Surrogate-model predictions

Fd-3m MgCu2(100) on P-62m Pt2Ge(10-10) was studied in ML-r2SCAN+rVV10, where its ideal work of separation (W_sep) equals 3.2 J/m². orthorhombic ScGe (111) with a cubic La (100) overlayer was studied in ML-r2SCAN+rVV10, where its ideal work of separation (W_sep) equals 1.8 J/m². Within ML-r2SCAN+rVV10, cubic SrF₂ (110) with a cubic Na (100) overlayer (remark: this method failed a lab check: work of separation) is found to have an ideal work of separation (W_sep) of 0.4 J/m². Within ML-r2SCAN+rVV10, cubic Na₂Te (110) with a cubic Pt (111) overlayer (remark: this method failed a lab check: work of separation) is found to have an ideal work of separation (W_sep) of 1.4 J/m². hexagonal VP (10-10) with a tetragonal FePt (001) overlayer was studied in ML-r2SCAN+rVV10, where its ideal work of separation (W_sep) equals 4.3 J/m². Within ML-r2SCAN+rVV10, Ag (111) bonded to GaPO₄ (01−12) (remark: this method failed a lab check: a work of adhesion's change between two substrates) is found to have a separation work of 0.4 J/m². cubic ZrRh₃ (100) with a hexagonal Zr₅Si₃ (10-10) overlayer was studied in ML-r2SCAN+rVV10, where its ideal work of separation (W_sep) equals 5.4 J/m². tetragonal PdSe (100) with a cubic Rb₂PtCl₆ (111) overlayer was studied in ML-r2SCAN+rVV10, where its ideal work of separation (W_sep) equals 0.4 J/m². cubic DyNiSb (110) with a cubic ThGe (100) overlayer was studied in ML-r2SCAN+rVV10 (remark: this method failed a lab check: work of separation), where its ideal work of separation (W_sep) equals 1.9 J/m². monoclinic NdSe₂ (100) with a monoclinic TaSb₂ (20-1) overlayer was studied in ML-r2SCAN+rVV10 (remark: this method failed a lab check: work of separation), where its ideal work of separation (W_sep) equals 0.6 J/m². Within ML-r2SCAN+rVV10, Ama2 Sr2GeSe4(100) on P-43m Cu3NbS4(110) is found to have an ideal work of separation (W_sep) of 0.8 J/m². tetragonal ZnIn₂Se₄ (100) with a tetragonal BaMoO₄ (001) overlayer was studied in ML-r2SCAN+rVV10, where its ideal work of separation (W_sep) equals 0.2 J/m². Fd-3m YIr2(100) on Fm-3m Ir2P(100) was studied in ML-r2SCAN+rVV10, where its ideal work of separation (W_sep) equals 4.7 J/m². Within ML-r2SCAN+rVV10, Fm-3m DyH2(111) on C2/m Ni3Sn4(001) is found to have an ideal work of separation (W_sep) of 1.7 J/m². Pmmn Cu3Al(001) on P63/mmc PtSn(10-10) was studied in ML-r2SCAN+rVV10, where its ideal work of separation (W_sep) equals 1.8 J/m². Within ML-r2SCAN+rVV10, Pna21 CdP2(010) on I-42m NiSi3P4(100) is found to have an ideal work of separation (W_sep) of 1.5 J/m².